# A fitted model's guesses

amorphous Sc$_{2}$O$_{3}$–SiO$_{2}$–TiO$_{2}$ (33.3 mol% Sc$_{2}$O$_{3}$, 57.3 mol% SiO$_{2}$, 9.3 mol% TiO$_{2}$)
functional: an ML model of a learned potential
volumetric mass density: 3.1 g/cm3

orthorhombic LaNiIn$_{2}$ [Cmcm, orthorhombic]
functional: ML-r2SCAN meta-GGA
ρ(300 K): 53 uOhm cm

amorphous As23Ge10S51Se16
functional: ML-HSE06 hybrid DFT
remark: a learned potential made the glass
predicted band gap excluding tail states: 2.7 eV

fcc palladium, dilute limit of Cu doping
functional: ML-r2SCAN meta-GGA
E$_{sol}$ relative to the pure solute element: -0.2 eV

orthorhombic CsBe$_{2}$AlTe$_{4}$ [I222, orthorhombic]
functional: ML-r2SCAN+rVV10
ΔH$_{f}$: -0.6 eV atom⁻¹

amorphous Ge$_{17}$As$_{23}$Te$_{11}$Se$_{49}$ (at.%)
functional: an ML model of a learned potential
volumetric mass density: 4.3 g/cm3

SrFe2As2 [I4/mmm]
functional: ML-PBEsol + SOC
ρ(300 K): 78 uOhm cm

hexagonal SrZnGe [P6$_{3}$/mmc, hexagonal], germanium–zinc anti-site defect pair, charge: 0
functional: ML-r2SCAN meta-GGA
swap energy ΔE$_{swap}$ for two nearby atoms: 1.0 eV

amorphous Ti$_{15}$Se$_{30}$S$_{55}$ (at.%)
functional: ML-r2SCAN with HSE06's shift
remark: a learned potential made the glass; this method failed a lab check
predicted Tauc band gap: 1.6 eV

amorphous Hf65Nb20Si10Al5 oxide
functional: ML-r2SCAN with HSE06's shift
remark: a learned potential made the glass; this method failed a lab check
predicted Tauc band gap: 4.4 eV

triclinic Sn$_{6}$ZnO (1$\bar{1}$1) [P$\bar{1}$, triclinic]
functional: ML-r2SCAN meta-GGA
surface energy per unit area: 0.5 J m-2

tetragonal Ca$_{2}$ThZrO$_{6}$ (110) [P4bm, tetragonal]
functional: ML-r2SCAN meta-GGA
surface energy per unit area: 1.0 J m-2